These calculated values have been blurred a little, so none is exact.

Checked the approximate r²SCAN binding energy (positive if they attract) (Ca_Zr(-2) + Ca_Zr(-2) → Ca_Zr–Ca_Zr(-4)) for the Ca_Zr–Ca_Zr pair in monoclinic ZrO₂ (P2₁/c, #14) and got about -0.3 eV.
The binding energy (positive if they attract) (Hf_Al(-2) + Zr_Al(-1) → Hf_Al–Zr_Al(-3)) for the Zr_Al–Hf_Al pair in alpha-Al₂O₃ (remark: some electrons of Hf_Al–Zr_Al(-3) may be the host's own; some electrons of Hf_Al(-2) may be the host's own), according to approximate HSE, is 1.96 eV.
The table lists the approximate r²SCAN binding energy (positive if they attract) (Si_Al(-1) + v_O(0) → Si_Al–v_O(-1)) for the V_O–Si_Al pair in θ-Al₂O₃ as about 1.12 eV.
For the W_Hf–S_O pair in m-HfO₂ (remark: a level of S_O–W_Hf may be missing), we find the approximate r²SCAN binding energy (positive if they attract) (S_O(0) + W_Hf(0) → S_O–W_Hf(0)) to be 0.58 eV.
Estimated binding energy (positive if they attract) (Fermi level at the host's own trapped hole's level) for the Hᵢ–Zr_Ga pair in β-Ga₂O₃ (approximate HSE): about -0.11 eV.
The binding energy (positive if they attract) (C_Si(+1) + Hf_Si(0) → C_Si–Hf_Si(+1)) that approximate HSE assigns to the Hf_Si–C_Si pair in beta-Si₃N₄ is about 0.70 eV.
The approximate HSE value of the binding energy (positive if they attract) (Cu_Zn(0) + In_Zn(+1) → Cu_Zn–In_Zn(+1)) for the In_Zn–Cu_Zn pair in zincite (ZnO) is 0.27 eV.
If you need the binding energy (positive if they attract) (Ga_Mg(+1) + N_O(+1) → Ga_Mg–N_O(+2)) for the N_O–Ga_Mg pair in MgO (Fm3̄m, #225), approximate PBE0 gives -0.11 eV.
Going by approximate r²SCAN, the binding energy (positive if they attract) (Ca_La(-1) + Ca_La(-1) → Ca_La–Ca_La(-2)) for the Ca_La–Ca_La pair in rhombohedral LaAlO₃ (R3̄c, #167) should be about 0.0 eV.
In this work, the binding energy (positive if they attract) (Fermi level at mid-gap) for the Oᵢ–V_Ge pair in zincblende SiGe (compositionally ordered alloy) (remark: v_Ge–O_i can rearrange into a lower defect; v_Ge(-1) can rearrange into a lower defect) at the approximate HSE level is 2.80 eV.
The approximate HSE functional places the binding energy (positive if they attract) (Fermi level at the conduction band's bottom) for the Fᵢ–N_O pair in bixbyite In₂O₃ (Ia3̄, #206) (remark: N_O–F_i can rearrange into a lower defect; F_i can rearrange into a lower defect) at about -0.1 eV.
We consider Al on Zr's site next to N on O's site in monoclinic ZrO2 (P21/c), for which the approximate r²SCAN binding energy (positive if they attract) (Al_Zr(-1) + N_O(-1) → Al_Zr–N_O(-2)) is 0.4 eV.
Entry for the La_Zr–Al_Zr pair in HfZrO₄ (Pc, #7, compositionally ordered alloy) (remark: the host may rearrange around Al_Zr–La_Zr(0)): approximate HSE binding energy (positive if they attract) (Al_Zr(0) + La_Zr(0) → Al_Zr–La_Zr(0)) = 1.98 eV.
Property: binding energy (positive if they attract) (S_N(+1) + Si_B(+1) → S_N–Si_B(+2)); system: the Si_B–S_N pair in cubic BN; approximate HSE value: about -1.90 eV.
According to approximate r²SCAN, the binding energy (positive if they attract) (Ca_Al(0) + v_Al(0) → Ca_Al–v_Al(0)) for the V_Al–Ca_Al pair in wurtzite AlN (P6₃mc, #186) (remark: the host may rearrange around Ca_Al–v_Al(0); Ca_Al–v_Al can rearrange into a lower defect; v_Al can rearrange into a lower defect) equals 0.61 eV.
The approximate HSE functional places the binding energy (positive if they attract) (Fermi level at the conduction band's bottom) for interstitial N next to interstitial N in monoclinic HfO2 (P21/c) (remark: N_i–N_i(-6) can rearrange into a lower defect; N_i–N_i(-6) is lower with its parts further apart; the host may rearrange around N_i–N_i(-6); N_i–N_i(-6) may not be converged; N_i(-3) can rearrange into a lower defect; the host may rearrange around N_i(-3); N_i can rearrange into a lower defect) at about -1.89 eV.
[approximate HSE] The binding energy (positive if they attract) (Fermi level at the host's own trapped hole's level) for the Fᵢ–La_Hf pair in m-HfO₂ (remark: the host may rearrange around La_Hf–F_i(+1); a lower state of La_Hf–F_i(+1) may be missing; the host may rearrange around La_Hf(+2); F_i(+1) can rearrange into a lower defect; F_i can rearrange into a lower defect) is about 2.35 eV.
Within approximate PBE0, the binding energy (positive if they attract) (Be_Al(0) + Ge_Al(+1) → Be_Al–Ge_Al(+1)) for the Ge_Al–Be_Al pair in wurtzite AlN comes to about 0.3 eV.
